Surrogate-model predictions for materials that may not exist (not first-principles results)

P-6m2 WN(0001) on F-43m GaAs(111)A, fit 2
functional: ML-r2SCAN+rVV10
remark: this method failed a lab check
ideal work of separation: 3.3 J m-2

Cs3K2C5N5 (space group P4)
functional: ML-r2SCANh
remark: without LO-TO splitting
maximum zone-center phonon frequency (no LO-TO splitting): 2266 cm^-1

TlAgUS3 (space group Cmcm)
functional: ML-r2SCAN+rVV10
effective mass of holes: 5 m0

junction between BiScO$_{3}$ and YLuO$_{3}$, strained to LaLu$_{0.75}$Y$_{0.25}$O$_{3}$ (001)
functional: an ML model of a dielectric-dependent hybrid+SOC
remark: this method failed a lab check
CBM of YLuO$_{3}$ relative to BiScO$_{3}$: 2.6 eV

Be$_{2}$N$_{8}$Sn$_{5}$ (space group No. 62), (001) surface
functional: ML-r²SCAN
ionization energy: 5.5 eV

β-LiO$_{2}$Rh, neutral Rh monovacancy (VRh), Rh-rich chemical potentials
functional: ML-r²SCAN
defect formation enthalpy ΔH$_{f}$: 1.7 eV

amorphous Hf83Al17 oxynitride with 45% N
functional: ML-r2SCAN+rVV10
remark: a learned potential made the glass
mass density (ρ): 9.2 g/cc

Al$_{9}$La$_{3}$Pt$_{2}$ (space group No. 36)
functional: ML-r²SCAN
ħω_p: 2.5 eV

non-crystalline Co$_{68}$Nb$_{13}$B$_{19}$
functional: ML-r²SCAN
remark: a learned potential made the glass
mass density (ρ): 8.4 g/cc

Mn3CrO6 (space group P1)
functional: ML-r2SCAN+U
effective mass of holes: 3.0 m0

hexagonal NiSb(10-10)/cubic AlAs(100), lattice match 2
functional: ML-r2SCAN+rVV10 with HSE06 band edges
remark: this method failed a lab check
Schottky barrier height for electrons: 1.0 eV

Si$_{18}$Se$_{73}$S$_{9}$ glass
functional: ML-r2SCAN+D3
remark: a learned potential made the glass
ΔE$_{form}$: -0.2 eV per atom

As$_{32}$Sb$_{37}$Se$_{31}$ glass
functional: ML-r2SCAN with HSE06's shift
remark: a learned potential made the glass; this method failed a lab check
predicted Tauc band gap: 0.7 eV

C$_{8}$H$_{5}$LiO$_{4}$ (space group No. 14), neutral C monovacancy (VC), C-rich chemical potentials
functional: ML-r²SCAN
defect formation enthalpy ΔH$_{f}$: 0.6 eV

P-6m2 TaN(10-10) on Fd-3m La2Zr2O7(110)
functional: ML-r2SCAN+rVV10 with HSE06 band edges
remark: this method failed a lab check
Schottky barrier height for electrons: 2.3 eV

Ca7LaMg14Nb2Cu32 (space group Pm)
functional: ML-r²SCAN
ħω_p: 2.8 eV

ordered Rb$_{0.2}$K$_{0.8}$Br (space group No. 71)
functional: ML-r2SCAN+rVV10
formation energy: -2.0 eV per atom

Na2UHfSe4 (space group P2/m), (11-2) surface
functional: an ML model of the study of adsorption in HSE06+D4 (starting from r2SCAN's structures)
H adsorption energy (HSE06+D4): 0.1 eV

Be$_{9}$Co$_{4}$Hf$_{2}$In (space group No. 12), (10-1) surface
functional: ML-r²SCAN
adsorption energy of CO calculated with the r²SCAN functional: -2.5 eV

AuHf$_{3}$N (space group No. 221)
functional: ML-r2SCAN+rVV10
G-modulus: 100 GPa

BrLaO (space group No. 166), (0001) surface
functional: ML-r2SCAN+D4
ionization energy: 7.4 eV

Sc (space group No. 229), dilute Ba solute
functional: ML-r²SCAN
solution energy E$_{sol}$ (elemental solute reference): 2.0 eV

Cu2HgSn2O4 (space group Pmn21)
functional: ML-r2SCAN+rVV10
formation energy: -1.0 eV per atom

BiPRuSi (space group No. 62), (011) surface
functional: ML-GGA-PBEsol
WF: 4.5 eV

Ge$_{2}$Ni$_{7}$ (space group No. 164)
functional: ML-r²SCAN
bulk elastic modulus: 212 GPa

Nd2MnPdO6 (space group R-3)
functional: ML-HSE06
optical dielectric constant: 7.3

BiLa$_{5}$Sb$_{4}$ (space group No. 166)
functional: ML-HSE06
predicted band gap: 0.0 eV

CrNb$_{2}$S$_{8}$Zr$_{2}$ (space group No. 42), (120) surface
functional: ML-RPBE
energy of oxygen adsorption with the revised Perdew–Burke–Ernzerhof (RPBE) functional: -0.5 eV

Na$_{3}$O$_{8}$ScV$_{2}$ (space group No. 58), neutral O monovacancy (v$_{O}$), O-rich chemical potentials
functional: ML-r²SCAN
defect formation enthalpy ΔH$_{f}$: 5.2 eV

cubic GaAs(110) on a tetragonal CuInTe$_{2}$(110) substrate
functional: ML-r2SCAN+rVV10
remark: this method failed a lab check
ideal work of separation: 0.9 J m-2

Be$_{2}$EuF$_{12}$K$_{3}$La (space group No. 25)
functional: ML-r2SCAN+U
effective mass of holes: 48 m0

monoclinic HfS$_{3}$(001) on a cubic Pd(111) substrate
functional: ML-r2SCAN+rVV10
remark: this method failed a lab check
ideal work of separation: 1.6 J m-2